Predictions of a model fitted to DFT for materials that may not exist (not calculations)

Crystal	Space group	System	Theory	Remark	Result
CaMgCoF6	P42nm	-	ML-r2SCAN+U	-	Ranganathan–Ostoja-Starzewski anisotropy index 2.65
In2CuO4	Fd-3m, No. 227	oxygen self-interstitial, defect formation energy minimized over growth conditions	ML-r2SCAN with HSE06 band edges	further charges may be stable	E_f(q = -1, EF = E_VBM) 4.39 eV
Ca4TiCu3Ni2Se12	P63mc	-	ML-r²SCAN	-	d ln μ/d ln V of the magnetic moment μ 1.61
ScGeSi	Cmcm, No. 63	-	ML-r²SCAN	-	C13 62 GPa